This document contains no calculations or measurements, only machine-learned estimates of what each named method would give. Some random noise has been added.

The predicted interstitial trapping energy for a single Ni interstitial attached to a cluster of four P substituted next to a vacancy in diamond cubic Si (Fd$\bar{3}$m) (remark: all defects neutral), using estimated HSE06, is 3.1 eV.
For the Cl_Si–C_i center in diamond cubic elemental silicon, the E_bind (neutral defects, energy cost of separating the pair) expected from estimated HSE06 is 2.07 eV.
Modelling interstitial Au next to interstitial Pt in zinc-blende SiGe (F-43m, an ordered alloy) with estimated HSE06, one finds that the binding energy (positive if they attract) (between neutral defects) is 1.6 eV.
Next is the complex formed by a Zn interstitial and a Ba-for-Si substitution (Znᵢ–Ba(Si)) in zinc-blende Si₀.₅Ge₀.₅ (ordered mixed crystal), where estimated HSE06 puts the E_bind for neutral defects (energy cost of separating the pair) at 2.6 eV.
When Se on Ge's site next to interstitial Sc in zinc-blende SiGe (F-43m, an ordered alloy) is treated with estimated HSE06, the binding energy (neutral pair from neutral constituents, positive means attraction) is about 1.1 eV.
For a substitutional sodium impurity at the germanium site complexed with a substitutional hafnium impurity at the silicon site in zinc-blende SiGe (an ordered alloy), the pair binding energy (positive if bound) for neutral pair from neutral constituents expected from estimated HSE06 is 2.5 eV.
For the Li_i–F_i pair in zinc-blende Si0.5Ge0.5 (compositionally ordered alloy), the binding energy (positive if they attract) (between neutral defects) expected from estimated HSE06 is 0.98 eV.
In this work, the pairing energy (positive means attraction) for neutral pair from neutral constituents for chromium at a substitutional site next to manganese at a substitutional site (CrSi–MnSi) in Si-I at the estimated HSE06 level is 2.07 eV.
Evaluating the interstitial binding energy (relative to the existing neutral cluster and a distant neutral interstitial, positive if bound) for an interstitial Sc atom held at a complex of one vacancy and two As on adjoining lattice sites in diamond cubic silicon (Fd-3m, No. 227) with estimated HSE06 gives 3.10 eV.
At the estimated HSE06 level, the incremental interstitial binding energy for an interstitial Ru atom held at the dopant-decorated vacancy Sn4V in diamond cubic silicon (Fd-3m) (remark: all defects neutral) is about 2.2 eV.
Entry for a Mo–F defect pair (MoGe–FGe) in diamond-cubic germanium (Fd-3m, #227): estimated HSE06 binding energy (positive if they attract) (between neutral defects) = 1.97 eV.
Estimated HSE06 | the O_Ge–Re_Ge center in α-germanium | E_bind for neutral defects (positive = bound) | 2.1 eV
For the vacancy-centred Zn3BiV cluster in diamond cubic Si (Fd-3m) (remark: all defects neutral), the cumulative binding energy expected from estimated HSE06 is about 8.11 eV.
If you need the pairing energy (positive = bound) for neutral defects for a Ta atom occupying a Ge lattice site adjacent to an As atom occupying a Ge lattice site in zinc-blende SiGe (an ordered alloy), estimated HSE06 gives 0.64 eV.
Entry for the complex formed by a substitutional chromium impurity at the silicon site and an interstitial iron atom in zincblende SiGe (F-43m, modeled as an ordered alloy): estimated HSE06 pair binding energy (energy cost of separating the pair) for neutral defects = 2.18 eV.
With estimated HSE06, the binding energy (positive = bound) for neutral defects for a defect pair of In at a substitutional site and Pd at a substitutional site (InGe–PdGe) in α-Ge is about 0.6 eV.
For a system consisting of the Ta_i defect added to the dopant-decorated vacancy Ge3V in Si, the estimated HSE06 trap binding energy (last interstitial only, all species neutral, positive if trapped) is 3.1 eV.
